Estimates, from a fitted model

# ML-estimated shear modulus [GPa]; ML-estimated mean atomic volume [Å³]
Y2C7: 60, 12.3
HgMgRb3F7: 21.2, 17.0
Ba2GeCu4O8: 40.1, 13.8
Ni0.5Mg0.5O: 109, 9.2
Mg1.6Cd0.4Ge0.49Sn0.5Bi0.01: 34.8, 24
FeAlSi: 98, 12.7
Ag2AsI3Br2: 7.1, 32
Ti2SIr: 79, 15.2
Ru0.85Fe0.15: 169, 13.4
Ni2Mg3Tb4: 21.3, 24
VHf2Ga: 54, 18.2
VTaHf: 40.4, 18.3
Fe4Sc6Li12Si6Ge7: 55, 15.4
Mn3Y4Si3Ge3: 62, 18.8
CBr: 6.4, 21
Tb2Zr2O7: 91, 13.2
SnCd2: 16.3, 26
Pt0.01Re0.99: 178, 14.7
Ce2Al3Zn3: 44.2, 20
Ca2BaGe3O9: 44.2, 14.2
S0.05Ti2.95Ga1.1C1.8: 123, 12.8
Si2P2O: 32.5, 18.2
Mg3Si2H4N6: 43.0, 10.6
Al2Cr3Co3O12: 83, 9.8